Machine-learning estimates, not calculations

According to ML-predicted r2SCAN+rVV10, Fm-3m CaF2(110) on P-3m1 CaCd2As2(0001) has a W_sep of 0.65 J/m2.